formula	symmetry	method	onset of direct absorption at 10 per μm [eV]
Li2AlGaTe4	Ccce	ML-r²SCAN+rVV10 shifted to the HSE06 gap	3.07
N6VYZn5	P6_3/mmc	ML-r²SCAN shifted to the HSE06 gap	2.87
CuSbS2	Pnma	ML-r²SCAN shifted to the HSE06 gap	2.14
BiISr2	C2/c	ML-r²SCAN+rVV10 shifted to the HSE06 gap	2.16
CdMnO3	R-3	ML-r²SCAN+U shifted to the HSE06 gap	3.47
ClISb	C2/m	ML-r²SCAN+rVV10 shifted to the HSE06 gap	2.35
CeF6Fr2Na	Fm-3m	ML-r²SCAN+U shifted to the HSE06 gap	8.53
BrClH5Mn5N	P-1	ML-r²SCAN+rVV10 shifted to the HSE06 gap	3.74
BaInO6SrTa	C2/m	ML-r²SCAN shifted to the HSE06 gap	6.29
BiLaO4Zn	C2/c	ML-r²SCAN+rVV10 shifted to the HSE06 gap	4.24
Be2Br4Cl18Mn3Pb3Tl6	C2/m	ML-r²SCAN shifted to the HSE06 gap + SOC	4.07
C8H12TiN2O4S	Pmc21	ML-r²SCAN+rVV10 shifted to the HSE06 gap	3.62
Cs3S6ScY2	I4mm	ML-r²SCAN+rVV10 shifted to the HSE06 gap	3.80
As2LiNaO16P2Pa2	P1	ML-r²SCAN shifted to the HSE06 gap	5.43
AsHMg	C2	ML-r²SCAN shifted to the HSE06 gap	3.27
Si11H13N3O8	P-1	ML-r²SCAN+rVV10 shifted to the HSE06 gap	5.67
Br6Cs2Rb3Tl	P-3m1	ML-r²SCAN+rVV10 shifted to the HSE06 gap	5.09
Al3F19Sr5	I4/m	ML-r²SCAN shifted to the HSE06 gap	10.42
Ba6Bi3Co3O10S5	Pna2_1	ML-r²SCAN+U shifted to the HSE06 gap	2.62
FLi2NiO4P	P-1	ML-r²SCAN+U shifted to the HSE06 gap	6.50
Nb2OsSn2Zn	I-42d	ML-r²SCAN shifted to the HSE06 gap	1.56
NiO4SiZn	Imma	ML-r²SCAN+U shifted to the HSE06 gap	5.96
Cs2ThMn2Cl4F9	C2/m	ML-r²SCAN+rVV10 shifted to the HSE06 gap	3.23
TlCaSbCl6	P312	ML-r²SCAN+rVV10 shifted to the HSE06 gap	4.30
F2KO2V	P2_1/m	ML-r²SCAN shifted to the HSE06 gap	4.17
NdCrOS2	C2/m	ML-r²SCAN shifted to the HSE06 gap	2.61
Ca5MgMnSrTe8	P-1	ML-r²SCAN+rVV10 shifted to the HSE06 gap	3.42
CsLi2PSe4	I-42m	ML-r²SCAN+rVV10 shifted to the HSE06 gap	3.92
CaF6Ir	P-31c	ML-r²SCAN shifted to the HSE06 gap	4.58
Ag3Si2Ge3P6	I-43m	ML-r²SCAN shifted to the HSE06 gap	1.69
BaBiBrO6Se2	Cmc2_1	ML-r²SCAN shifted to the HSE06 gap + SOC	4.39
Na4MnV2Ni9Se8O9	C2/c	ML-r²SCAN+U shifted to the HSE06 gap	2.12